formula  method  remark  VBO (first layer relative to the second layer) [eV]
InxAl1−xAs (x = 0.125)/In0.4375Ga0.5625As0.9375P0.0625 heterostructure on a (001) In0.25Al0.75As substrate  ML-HSE06 + spin-orbit coupling  this method failed a lab check  -0.48